Surrogate-model predictions for known or invented materials

When Tl in contact with 4H-SiC(0001̄) is calculated with ML-r²SCAN with HSE06 band edges (remark: this method failed a lab check), the Schottky barrier height for electrons is 2.36 eV.
We ran ML-r²SCAN with HSE06 band edges on Au₅Sn in contact with CdTe(001) (remark: this method failed a lab check) and found that its Schottky barrier height for electrons is 0.39 eV.
When LaCu2 on c-BN(001) is calculated with ML-r²SCAN with HSE06 band edges (remark: this method failed a lab check), the Schottky barrier height for electrons is 3.59 eV.
We ran ML-r²SCAN with HSE06 band edges on ZrIr2 on InAlAs2(001) (remark: this method failed a lab check) and found that its Schottky barrier height for electrons is 0.47 eV.
We ran ML-r²SCAN with HSE06 band edges on Ni₂Ge in contact with α-Ga₂O₃(0001) (remark: this method failed a lab check) and found that its Schottky barrier height for electrons is 1.45 eV.
We ran ML-r²SCAN with HSE06 band edges on BaGe₆ in contact with Si(110) (remark: this method failed a lab check) and found that its Schottky barrier height for electrons is 0.68 eV.
We ran ML-r²SCAN with HSE06 band edges on Ni₃Sn₄ in contact with O-terminated diamond(111) (remark: this method failed a lab check) and found that its Schottky barrier height for electrons is 4.25 eV.
When YIn in contact with GaP(100) is calculated with ML-r²SCAN with HSE06 band edges (remark: this method failed a lab check), the Schottky barrier height for electrons is 0.83 eV.
When Ta2Si on β-Ga2O3(100) is calculated with ML-r²SCAN with HSE06 band edges (remark: this method failed a lab check), the Schottky barrier height for electrons is 0.28 eV.
When AuPb₂ in contact with Si(100), with interfacial In is calculated with ML-r²SCAN with HSE06 band edges (remark: this method failed a lab check), the Schottky barrier height for electrons is 0.66 eV.
When AuCu in contact with AlP(001) is calculated with ML-r²SCAN with HSE06 band edges (remark: this method failed a lab check), the Schottky barrier height for electrons is 0.90 eV.
We ran ML-r²SCAN with HSE06 band edges on ZrCu₅ in contact with 3C-SiC(100) (remark: this method failed a lab check) and found that its Schottky barrier height for electrons is 0.43 eV.